A fitted model's guesses for real and hypothetical materials (not calculations):

Q: What does ML-DFT-r2SCAN give for tetragonal Sr6Si6BPd2Au2(1 1 6) surface in I-4m2?
A: The workfunction is 3.3 eV.

Q: What does ML-DFT-r2SCAN give for tetragonal YZr4Co5(1 0 1) surface in P4/mmm?
A: The workfunction is 3.4 eV.